Values estimated by a neural network (not simulated directly):

At the ML-r2SCAN meta-GGA level, the cubic TaMgMn2 (110) surface (Fm-3m, no. 225) shows a γ_surf of 1.6 J m-2.